Formula & Symmetry & Case & Theory & Remark & Result \\
\hline
Zn$_3$NiFe$_8$O$_{16}$ & P$\bar{4}$m2, tetragonal & - & ML-r2SCAN+U shifted to the HSE06 gap & - & index of refraction at 589 nm for light polarized perpendicular to the c-axis 2.26 \\
Co$_5$GeAl & R3m, rhombohedral & - & ML-r2SCAN & probably metallic, and in good metals electrons carry most of the heat & κ$_{ph}$,min 1.34 W m-1 K-1 \\
V$_2$PtZn & P4/mmm, tetragonal & - & ML-r2SCAN & - & net magnetic moment μ 0.000 μB/atom \\
Ca3MoO5 & Cc & - & ML-r2SCAN+SOC & - & spin-splitting coefficient α$_{CB}$ 0.0821 eV Å \\
Ca$_{12}$Ba$_{17}$O$_{29}$ & F$\bar{4}$3m, cubic & - & ML-r2SCAN & - & predicted rate of change of the minimum vertical gap with the natural logarithm of volume 0.81 eV \\
LiBa$_2$IrO$_6$ & Cmc2$_1$, orthorhombic & - & ML-r2SCAN & - & magnetization 0.054 T \\
Ta$_{14}$VRh & Cmmm, orthorhombic & - & ML-r2SCAN & - & reflectivity for light of wavelength 650 nm 59.9 % \\
CaCo$_2$Si$_4$O$_{12}$ & I4/mmm, tetragonal & evaluated at temperature T = 300 K & ML-r2SCAN+U & - & heat-carrier mean free path (median) 22.0 nm \\